Surrogate-model predictions

Compound  Theory  Remark  Work of separation W_sep [J m⁻²]
Pnma SrRuO3(010) grown on I-42d MgGeP2(001)  estimated r2SCAN+rVV10  this method failed a lab check: work of separation  2.39
I-42d ZnSiAs2(110) on Immm Na2PtO2(001)  estimated r2SCAN+rVV10  -  0.4
I41/amd WB(112) on Pnma ZrGe(010)  estimated r2SCAN+rVV10  -  3.16
Pnma Ru2Si(010) grown on Pnma LaCrO3(001)  estimated r2SCAN+rVV10  this method failed a lab check: work of separation  2.21
Im-3m W(111) grown on P-6m2 InSe(0001)  estimated r2SCAN+rVV10  this method failed a lab check: work of separation  1.48
P21/c As2Se3(010) on F-43m GaSb(110)  estimated r2SCAN+rVV10  -  0.39
Fm-3m LuS(100) grown on Fd-3m HfMo2(100)  estimated r2SCAN+rVV10  -  2.86
P6_3/mmc Ti3AlC2(0001) grown on Fm-3m DyH2(111)  estimated r2SCAN+rVV10  -  2.38
La(111) on top of Ta2C(01−12)  estimated r2SCAN+rVV10  this method has passed no lab check, and failed one on pairs that react  3
Rh(001) on top of SrF2(111)  estimated r2SCAN+rVV10  this method failed a lab check: a work of adhesion's change between two substrates  0.68
Pm-3m CsPbCl3(110) grown on P-4m2 AlInAs2(112) [zincblende (110)]  estimated r2SCAN+rVV10  -  0.54
Cmcm YGe(010) grown on Pnma MoGe2(001)  estimated r2SCAN+rVV10  -  2.78